Estimates, from a fitted model

Each compound, then its ML-estimated lattice constant c [Angstrom]
tetragonal CeAlSi0.8Ge0.2 (I4_1md, no. 109) = 15.95
rhombohedral Lu3Cu9(OH)19Cl8 (R-3, no. 148) = 8.51
tetragonal YScGe (P4/nmm, no. 129) = 10.26
P4/nmm CsInBi = 10.04
tetragonal PdCuGeP (P4/nmm, no. 129) = 9.28
hexagonal Bi13Se17Br3 (P6_3, no. 173) = 18.13
hexagonal TlAlS2 (P6_3/mmc, no. 194) = 7.60
tetragonal Ca2PdCl2O3 (I4, no. 79) = 7.83
trigonal BaSr2As2 (P-3m1, no. 164) = 8.53
tetragonal V4GeSb2 (I4/mcm, no. 140) = 6.08
rhombohedral CdNi2P2O8 (R-3, no. 148) = 12.82
P4/nmm GdFeSbS = 9.10
tetragonal Cu2AlO3F (P4/nmm, no. 129) = 7.53
hexagonal NaFeBAs2S11 (P6_122, no. 178) = 12.05
tetragonal Ca0.92Ba0.08Fe2As2Ge0.015 (I4/mmm, no. 139) = 12.35
I4/mcm Ce3Ga4F = 7.86
P-62m LaTlNi = 3.915
tetragonal Cs0.37Ir0.63Se2 (P4_2/mnm, no. 136) = 6.74
P63mc GePbAu = 8.34
trigonal Sr2BH8C4N2O3 (P321, no. 150) = 7.59
hexagonal KMn3Si2O9 (P6_3/mmc, no. 194) = 11.41
tetragonal ErAgP2 (P4/nmm, no. 129) = 9.17
hexagonal SrAlSn (P6_3/mmc, no. 194) = 6.75
R-3c RhZn3NiO6 = 11.90